# Predictions of a model fitted to DFT for known or invented materials

ML-r2SCAN+rVV10 gives the (001) surface of SrB2O2 in I4/mmm an E_surf of 0.84 J/m2.